Estimates, from a fitted model

# ML-estimated band-gap energy [electronvolts]; ML-estimated highest phonon frequency [cm⁻¹]
In₁.₁Cu₀.₅₄Se₂.₄₆ | 0.90 219
NaLuGe₂S₆ | 2.74 438
KBiTe₂ | 0.58 132
La0.4Al1.6O3 | 6.56 921
Cd₀.₉Ba₀.₁F₂ | 6.76 385
Zn₂AsN₃ (No. 186) | 2.83 847
Ca6Pr4Nb3Al3O24 | 4.04 807
FeCr₂S₃.₉₈Cl₀.₀₂ | 1.02 382
SGe₂H₁₈C₆ | 5.07 3103
TmLiSe₂ (No. 113) | 2.73 250
In₈.₉₄Ga₀.₀₆Se₁₄ | 1.77 242
LiIn₁.₇₂Al₀.₂₈S₃.₅ | 2.86 445
Ca₂Sr₂B₄O₁₀ | 6.26 1436
Zn₀.₉Mg₀.₁Se | 2.77 290
Ge₀.₆₃Sn₀.₃₇O₂ | 4.06 872
Ag₃PSe₃ | 1.99 383
Ba₃FeSb₃ | 0.27 212
Sn₀.₉Sr₀.₁B₂O₃F₂ | 5.14 1058
Ga₀.₈In₀.₂As₀.₃₅P₀.₆₅ | 1.96 368
Li₀.₁Na₀.₉AlSe₂ (No. 122) | 3.70 407
GaSb₀.₈₄P₀.₁₆ | 0.80 335
Bi₄Br₂S₅ | 1.45 297
KH₃S₂O₆ | 6.60 2247
CuIn₀.₈₅Al₀.₁₅Te₂ | 1.11 272